Within ML-DFT-r2SCAN, the neutral point defect v<sub>W</sub> in Co<sub>12</sub>Fe<sub>7</sub>TaW<sub>2</sub> [P4/mmm, #123] (μ_W at the W-rich limit) is found to have a defect formation energy (no ionic relaxation) of 1.60 eV.
The neutral point defect v<sub>La</sub> in Cu<sub>2</sub>La<sub>2</sub>O<sub>5</sub> [Pna2<sub>1</sub>, #33] (μ_La at the La-rich limit) was studied in ML-DFT-r2SCAN, where its defect formation energy (no ionic relaxation) equals 12.9 eV.